formula, space group, method, remark, result
Ga6AlSi, "Pmm2, no. 25", ML-DFT-r2SCAN, -, maximum plasma energy ħω_p 9.0 eV
C8Ge10IN3O, "P-1, no. 2", ML-r2SCAN+rVV10, -, transverse sound velocity 2.9 km/s
CaRhPdGe2, "I-4m2, no. 119", ML-DFT-r2SCAN, -, longitudinal elastic wave velocity (v_l) 4.7 km/s
CoAl(110)/CoGe2(201), -, ML-r2SCAN+rVV10, -, Φ(CoAl) − Φ(CoGe2) 0.2 eV
C4H11Cl9O8, "P-1, no. 2", ML-r2SCAN+rVV10 shifted to the HSE06 gap, -, birefringence in the long-wavelength limit 0.09
YNI, "C2/m, no. 12", ML-r2SCAN+rVV10, -, transverse sound velocity 2.0 km/s
Y3GaAg4Ge4O8, "P2/m, no. 10", ML-r2SCAN+rVV10, -, electronic density of states at the Fermi level N(E_F) 0.10 per eV per atom
Ti6In6Cu6NiGe2Rh3, "Cm, no. 8", ML-DFT-r2SCAN, -, dip position in the reflection spectrum 475 nm
amorphous Ge60As20Te20, -, ML-r2SCAN+rVV10, a learned potential made the glass, average atomic coordination 3
amorphous Zn33Ga23Zr22In22 oxide, -, ML-r2SCAN+rVV10, a learned potential made the glass, mean cationic coordination number ⟨CN⟩ 5.1
BeCdSn2P4, "P21, no. 4", ML-r2SCAN+rVV10 and r2SCAN, -, wavenumber of the highest-lying longitudinal polar phonon 536 cm⁻¹
Ba3DyScZn3, "R3, no. 146", ML-DFT-r2SCAN, -, reflectance at 450 nm 51 %